Every entry in this file is a machine-learned estimate of what the listed functional would return, not a calculated or measured result. Some random noise has been added.

Property: binding energy (cost of moving the two defects far apart, all species neutral); system: an extra Na atom between lattice sites immediately neighbouring an extra Hf atom between lattice sites in orthorhombic Si2N2O; ML-estimated HSE06 value: 0.5 eV.
Here the binding energy (energy released when two neutral defects form a neutral pair) for Ti at an interstitial site in the first coordination shell of one Nb atom in place of a host Y atom in Y2O3 (Ia-3) is given by ML-estimated HSE06 as 1.1 eV.
The ML-estimated HSE06 prediction for the defect-pair binding energy (all species neutral, positive for attraction) of one Cr atom in an interstitial position in the first coordination shell of Pd on the Ge sublattice in Ge (Fd-3m) is 1.67 eV.
The ML-estimated HSE06 prediction for the complex binding energy (sum of the two neutral formation energies minus that of the neutral pair) of a single N interstitial and a single As atom replacing B side by side in bulk hexagonal BN is 2.98 eV.
The short answer is that the ML-estimated r2SCAN relaxed separation work for an overlayer of Sr(111) on Ta2C(01-11) (anti-CdI2 structure) with 3.6 atoms of Ti per square nanometre at the buried interface (remark: not checked against measurements) is 1.7 J/m2.
Going by ML-estimated r2SCAN+rVV10, the relaxed work of separation for Ag(001) deposited over S at an areal density of 5.2 nm^-2 on rock salt-type VC(001) (remark: this method has passed no lab check, and failed one on pairs that react) should be 0.7 J/m2.
